Estimated by a model fitted to DFT

- AlN, Hf–Cl defect pair (HfAl–ClN): ML-estimated HSE06 (remark: shallow levels aren't counted) (2+/3+) CTL below the CBM 2.26 eV
- Si, Li–C defect pair (Li_i–C_i): ML-HSE06 (remark: shallow levels aren't counted) (0/1+) CTL below the CBM 0.62 eV
- β-Ga2O3 in C2/m, B on Ga's site next to C on O's site: surrogate HSE06 (remark: shallow levels aren't counted) (1-/0) CTL below the CBM 0.32 eV
- α-quartz GeO2 in P3121, Mo on Ge's site next to Ta on Ge's site: estimated HSE06 (remark: shallow levels aren't counted) (1+/2+) CTL below the CBM 3.02 eV
- bixbyite In2O3 in Ia-3, Sc–C defect pair (ScIn–CO): surrogate HSE06 (remark: shallow levels aren't counted) (4+/6+) CTL below the CBM 1.11 eV
- 2H-MoS2, O–Ni defect pair (O_i–Ni_Mo): ML-HSE06 (remark: shallow levels aren't counted) (3-/2-) CTL below the CBM 0.02 eV
- cubic diamond (C), Sb–Be defect pair (SbC–BeC): ML-predicted HSE06 (remark: shallow levels aren't counted) (0/1+) CTL below the CBM 2.55 eV
- monoclinic ZrO2 in P21/c, C on O's site next to Fe on Zr's site: ML-estimated HSE06 (remark: shallow levels aren't counted) (4-/3-) CTL below the CBM 1.01 eV
- rhombohedral LaAlO3, Zn–Sr defect pair (ZnLa–SrLa): ML-estimated HSE06 (remark: shallow levels aren't counted) (1-/0) CTL below the CBM 4.71 eV
- m-HfO2, La–In defect pair (LaHf–InHf): ML-predicted HSE06 (remark: shallow levels aren't counted) (0/1+) CTL below the CBM 5.34 eV
- wurtzite BeO in P63mc, Ga on Be's site next to Zr on Be's site: surrogate HSE06 (remark: shallow levels aren't counted) (3-/1-) CTL below the CBM 0.85 eV